Surrogate-model predictions for possibly hypothetical materials (not simulated directly).

crystal  symmetry  method  result
Cr2TeS6  P-3  ML-HSE06  ε_inf 11
Mg4V7FeO23  P213  ML-HSE06  ε_inf 3.7
Y4BeS7  Cm  ML-r2SCAN  ε_inf 6.5
SrZn2S3  Fm-3m  ML-r2SCAN and r2SCAN+rVV10  ε_inf 5.9
xenotime-type LuAsO4  -  ML-r2SCAN  clamped-ion permittivity ε∞ computed with the r2SCAN functional 3.4
Mg4Si3Sb6Te  R3  ML-r2SCAN  clamped-ion permittivity ε∞ computed with the r2SCAN functional 10
HgAs2O6  Pbcn  ML-r2SCAN  clamped-ion permittivity ε∞ computed with the r2SCAN functional 4.5
Tl14SiPt14O37  P-42m  ML-HSE06  ε_inf 6.2
Ga8SbP7  F-43m  ML-HSE06  ε_inf 10
Si2H7GdO8S  P-1  ML-r2SCAN+rVV10 and HSE06  ε_inf 2.6
LaB2O4Cl  P-1  ML-HSE06  ε_inf 3.2
Rb2TlTeF8  P2_1/c  ML-r2SCAN  ε_inf 2.4
Na3Ca2LuO6  Fddd  ML-r2SCAN  ε_inf 3.3
AlGaSeO6  P312  ML-r2SCAN  clamped-ion permittivity ε∞ computed with the r2SCAN functional 4.0
BaMgSn2O6  P4/mmm  ML-r2SCAN  clamped-ion permittivity ε∞ computed with the r2SCAN functional 4.1
NbCr2AgO8  P1  ML-HSE06  ε_inf 5.1